At the ML-HSE06 level, the (112) surface of BiMnO3 (P-1) (from the bulk band edges) shows an ionization potential of 5.9 eV.

According to ML-r2SCAN+rVV10, the (10-11) surface of BaPb2TeSe2 (P-3m1) has an ionization potential of 4.6 eV.

At the ML-r2SCAN+rVV10 with HSE06 band edges level, Ca-terminated orthorhombic perovskite-type CaZrO3(010) covered by W(110) shows an electron barrier of 1.2 eV.

At the ML model of an optimally tuned hybrid with spin-orbit coupling level, Ba2CdGe2OS6 (P1) shows an estimated band gap of 4.2 eV.

At the ML-HSE06 level, Si-Y-O-N glass (cation ratio Si:Y = 75:25, N/(N+O) = 0.36) (remark: a learned potential made the glass) shows an estimated gap with tail states of 4.5 eV.

According to ML-r2SCAN+rVV10 with HSE06 band edges, the cubic MgTe2(110)/tetragonal AgLaOS(102) heterojunction has a valence offset (film less substrate) of 0.4 eV.

According to ML-r2SCAN+rVV10, TeAlOx glass (Te:Al = 79:21) (remark: a learned potential made the glass) has a formation energy of -1.5 eV/atom.

According to ML-HSE06, double perovskite Sr2GdSbO6 has an estimated band gap of 5.6 eV.

According to ML-r²SCAN, LiAcScCuSe7 (Cm) has an electronic permittivity of 10.

At the ML-r2SCAN+rVV10 with HSE06 band edges level, O vacancy in HeSr3Al2O6 (I4/mmm) (remark: further charges may be stable) shows a transition level above valence band (0/-1) of 5.1 eV.

At the ML-HSE06 level, the (110) surface of MgHf2O4 (I41/a) (from the bulk band edges) shows an ionization potential of 3.4 eV.

At the ML-r2SCAN, quasi-harmonic to first order level, BaSr2Tc5P2O24 (R-3) shows a mean linear thermal expansion at 300 K by r2SCAN of 10 10⁻⁶/K.

At the ML-r²SCAN level, Sb on an Al2O3 substrate (remark: a learned potential made the glass) shows a unrelaxed work of separation of 0.2 J/m².

At the ML-r²SCAN level, Ca2PdIn6 (P-3m1) shows a plasma frequency of 5.1 eV.

At the ML-r²SCAN level, Mg5In6Pb (P-6m2) shows an estimated band gap of 0.0 eV.

According to ML-r2SCAN+rVV10, MnCuZnP2 (Pm) has a bulk modulus of 86 GPa.